# Values estimated by a neural network

AlGaAs (43.75% Al)/AlGaAs (87.5% Al) heterojunction grown on GaAs0.8125Sb0.1875(001) by ML-HSE06+SOC => predicted band gap Eg of Al0.875Ga0.125As 1.86 eV
In0.0625Ga0.9375As0.75P0.25/InAlP (75% In) heterojunction grown on AlAs(110) by ML-HSE06+SOC => predicted band gap Eg of In0.75Al0.25P 1.95 eV
InGaP (50% In)/InGaAs (18.75% In) heterojunction grown on Al0.4375Ga0.5625As(001) by ML-HSE06+SOC => predicted band gap Eg of In0.1875Ga0.8125As 1.03 eV
ZnO/In0.1875Al0.6875Ga0.125N on GaN(10−10) by ML-HSE06+SOC => predicted band gap Eg of In0.1875Al0.6875Ga0.125N 3.46 eV